Task: estimate the ML-r2SCAN with HSE06's shift result for amorphous Ti68Sn32 oxide (remark: a learned potential made the glass; this method failed a lab check).
Answer: predicted optical band gap (Tauc) 3.89 eV

Task: estimate the ML-r2SCAN with HSE06's shift result for amorphous Zr₀.₆₅Hf₀.₁₅Al₀.₁₃Si₀.₀₇O₁.₁₃₄N₀.₅₃₄ (remark: a learned potential made the glass; this method failed a lab check).
Answer: predicted optical band gap (Tauc) 3.53 eV

Task: estimate the ML-r2SCAN with HSE06's shift result for amorphous Y₀.₅In₀.₂₇Al₀.₂₃O₁.₃₄₈N₀.₁₀₁ (remark: a learned potential made the glass; this method failed a lab check).
Answer: predicted optical band gap (Tauc) 3.63 eV

Q: What does ML-r2SCAN with HSE06's shift give for amorphous K43Se21Te36 (remark: a learned potential made the glass; this method failed a lab check)?
A: The predicted optical band gap (Tauc) is 1.42 eV.

Q: What does ML-r2SCAN with HSE06's shift give for amorphous (ZrO₂)₀.₆₆₇(Ta₂O₅)₀.₂₇₃(Nb₂O₅)₀.₀₆ (remark: a learned potential made the glass; this method failed a lab check)?
A: The predicted optical band gap (Tauc) is 4.61 eV.

Q: What does ML-r2SCAN with HSE06's shift give for amorphous P₇Se₅₂S₄₁ (at.%) (remark: a learned potential made the glass; this method failed a lab check)?
A: The predicted optical band gap (Tauc) is 1.80 eV.

Q: What does ML-r2SCAN with HSE06's shift give for amorphous (HfO₂)₀.₇₄₂(Y₂O₃)₀.₂₅₈ (remark: a learned potential made the glass; this method failed a lab check)?
A: The predicted optical band gap (Tauc) is 5.49 eV.

Q: What does ML-r2SCAN with HSE06's shift give for amorphous Al74Sc26 oxide (remark: a learned potential made the glass; this method failed a lab check)?
A: The predicted optical band gap (Tauc) is 5.89 eV.

Q: What does ML-r2SCAN with HSE06's shift give for amorphous Al₀.₅₂Si₀.₄₈O₀.₄₁₆N₀.₈₈₃ (remark: a learned potential made the glass; this method failed a lab check)?
A: The predicted optical band gap (Tauc) is 4.67 eV.

Q: What does ML-r2SCAN with HSE06's shift give for amorphous (TeO₂)₀.₈₃(Bi₂O₃)₀.₁₇ (remark: a learned potential made the glass; this method failed a lab check)?
A: The predicted optical band gap (Tauc) is 3.57 eV.

Task: estimate the ML-r2SCAN with HSE06's shift result for amorphous As₁₇Sb₃₉Te₄₄ (at.%) (remark: a learned potential made the glass; this method failed a lab check).
Answer: predicted optical band gap (Tauc) 0.53 eV

Q: What does ML-r2SCAN with HSE06's shift give for amorphous Sn₄As₅₆Te₄₀ (at.%) (remark: a learned potential made the glass; this method failed a lab check)?
A: The predicted optical band gap (Tauc) is 0.58 eV.